{"compound": "Cd4Te3Se", "space_group": "P-43m", "method": "ML-r2SCAN+rVV10 and r2SCAN", "maximum k_t² [%]": 0.29}
{"compound": "InAs7N8", "space_group": "P21", "method": "ML-DFT (r2SCAN)", "maximum k_t² [%]": 2.30}
{"compound": "ZnGaScO4", "space_group": "C2", "method": "ML-DFT (r2SCAN)", "maximum k_t² [%]": 0.19}
{"compound": "CaRb2SnS4", "space_group": "I-42m", "method": "ML-r2SCAN+rVV10 and r2SCAN", "maximum k_t² [%]": 3.07}
{"compound": "Cd5Co2Ni2O12", "space_group": "C2", "method": "ML-r2SCAN+U and HSE06", "maximum k_t² [%]": 0.83}
{"compound": "CdCoCr4O8", "space_group": "F-43m", "method": "ML-r2SCAN+U and HSE06", "maximum k_t² [%]": 0.14}
{"compound": "ordered Cs0.125K0.875HoTe2", "space_group": "R32", "method": "ML-r2SCAN+rVV10 and r2SCAN", "maximum k_t² [%]": 0.06}
{"compound": "SrTb2SnI4", "space_group": "I-42m", "method": "ML-r2SCAN+rVV10 and r2SCAN", "maximum k_t² [%]": 0.68}
{"compound": "ordered Sn0.5Ge0.5S2", "space_group": "R3", "method": "ML-r2SCAN+rVV10 and r2SCAN", "maximum k_t² [%]": 0.50}
{"compound": "KErSiS4", "space_group": "P212121", "method": "ML-r2SCAN+rVV10 and r2SCAN", "maximum k_t² [%]": 0.06}
{"compound": "MgGaON", "space_group": "Pmc21", "method": "ML-DFT (r2SCAN)", "maximum k_t² [%]": 7.25}
{"compound": "BaLaSbTe", "space_group": "R3m", "method": "ML-r2SCAN+rVV10 and r2SCAN", "maximum k_t² [%]": 0.12}
{"compound": "AlAs2MoO6", "space_group": "R3", "method": "ML-r2SCAN+U and HSE06", "maximum k_t² [%]": 8.07}
{"compound": "TlBi11In20O48", "space_group": "C2", "method": "ML-DFT (r2SCAN)", "maximum k_t² [%]": 1.31}
{"compound": "BeGaSbS", "space_group": "R3m", "method": "ML-DFT (r2SCAN)", "maximum k_t² [%]": 0.70}
{"compound": "BaCd2In6O12", "space_group": "P-4m2", "method": "ML-DFT (r2SCAN)", "maximum k_t² [%]": 0.31}